According to ML-DFT (r2SCAN), RbVSi6Ge3N14 in Fd-3m (at 300 K) has a median MFP of heat-carrying phonons of 66 nm. According to ML-DFT (r2SCAN), Ho₂OS₂ in P2₁/c (temperature: 300 K) has a median MFP of heat-carrying phonons of 44 nm.